| Formula | Space group | Theory | Single-crystal elastic constant C33 [GPa] |
|---|---|---|---|
| Ba6Pd2As | C2/m | ML-r2SCAN+rVV10 | 20 |
| LaY4Pd5 | P4/mmm | ML-r2SCAN | 138 |
| Zr3RhPt2Pd2Mg | Amm2 | ML-r2SCAN | 232 |
| beta-LaYbS3 | - | ML-r2SCAN | 121 |
| Ba5MgGa2 | I4/mcm | ML-r2SCAN | 22 |
| Ba8CuPd2 | C2/m | ML-r2SCAN | 18 |
| Sr3Mg4Al36BiPd19 | R-3m | ML-r2SCAN | 163 |
| Ba2Ni2Rh | R-3m | ML-r2SCAN | 51 |
| La10Al4GeRu3Rh | P21/m | ML-r2SCAN | 87 |
| Sr3La2Al3Ge22 | P-62m | ML-r2SCAN | 107 |
| CaIn2Ge2 | P-3m1 | ML-r2SCAN | 83 |
| BaPt2GaGe | P4/nmm | ML-r2SCAN | 121 |
| BaIn4Ge2 | P42/mnm | ML-r2SCAN | 63 |
| ZnInGaSe4 | I-4 | ML-r2SCAN+rVV10 and r2SCAN | 63 |
| MnAl4Ge3As4Se4 | P3m1 | ML-r2SCAN+rVV10 and r2SCAN | 62 |
| La2TaPt4Si3 | P-4m2 | ML-r2SCAN | 217 |
| Zr5CoOs4 | P4/mmm | ML-r2SCAN | 338 |
| Ta7Nb4N9 | Pmm2 | ML-r2SCAN | 617 |
| Pt2GeSc | P-6m2 | ML-r2SCAN | 257 |
| ScMo2Mn | P4/nmm | ML-r2SCAN | 156 |
| Sr2AgAuAl2 | P-6m2 | ML-r2SCAN | 52 |
| Ti2WGa | P4/mmm | ML-r2SCAN | 233 |
| SrMnIn4Rh | C2/m | ML-r2SCAN | 90 |
| BaAl4Se7 | Pc | ML-r2SCAN+rVV10 | 63 |
| BaNa4YAgBr4Cl6 | P-1 | ML-r2SCAN+rVV10 | 41 |
| Zr2Ni3Al5 | R3m | ML-r2SCAN | 255 |
| AlPd2Ca2 | I4/mmm | ML-r2SCAN | 97 |
| Co4Al3 | I4/mmm | ML-r2SCAN | 259 |
| BaMnCr2O8 | R-3 | ML-r2SCAN | 67 |
| Sc7As2Te2 | Imm2 | ML-r2SCAN | 136 |
| Hf2NbCo2 | Immm | ML-r2SCAN | 235 |
| Ta2In2CoBi | P4mm | ML-r2SCAN | 107 |